Ag$_{2}$K$_{2}$GeBr$_{6}$ in No. 12, neutral missing Ge atom, Ge-rich conditions | ML-r²SCAN+rVV10 | E$_{form}$ 1.91 eV
Se$_{59}$Al$_{19}$Ge$_{12}$Ag$_{10}$ glass | ML-r²SCAN+rVV10 (remark: a learned potential made the glass) | formation energy E$_{f}$ -0.52 eV per atom
CaGe deposited on Ga$_{2}$AsSb (110) | ML-r²SCAN | interfacial energy -0.15 J/m²
PaCuRbSe$_{3}$ in No. 63 | ML-r²SCAN | hole effective mass m$_{p}$* 30.7 m₀
AgBi2Te6AuCl2 in Cm | ML-HSE06 | predicted electronic band gap 0.42 eV
Ca3Hf4Ni3O14 in C2 | ML-r²SCAN+rVV10 | incompressibility 135 GPa
Ta$_{3}$La$_{2}$NaS$_{9}$ in No. 165 | ML-r²SCAN | modulus of elasticity in shear 24.5 GPa
RhNa$_{2}$TeO$_{6}$ in No. 146 | ML-r²SCAN | predicted electronic band gap 0.40 eV
In$_{2}$Li$_{9}$Mo in No. 123 | ML-r²SCAN | predicted electronic band gap 0.00 eV
C12H11NO6 in P-1, at 300 K | ML-r²SCAN | lattice contribution to thermal conductivity in the isotopically pure limit 1.50 W/(m·K)
RbRhS$_{2}$O$_{8}$ in No. 12 | ML-HSE06 | ε$_{∞}$ 2.91
rhombohedral BaTiO$_{3}$ (11$\bar{2}$0) grown on tetragonal PdS (110) | ML-r²SCAN+rVV10 with HSE06 band edges | E$_{v}$(BaTiO$_{3}$) - E$_{v}$(PdS) -1.81 eV